Q: What does ML-r2SCAN+rVV10 give for Ca2LaInTe4 (No. 10) (remark: without LO-TO splitting)?
A: The top optical phonon is 190 cm⁻¹.

Task: estimate the ML-r2SCAN+U result for MnZnCuSnO6 (No. 2) (remark: without LO-TO splitting).
Answer: top optical phonon 702 cm⁻¹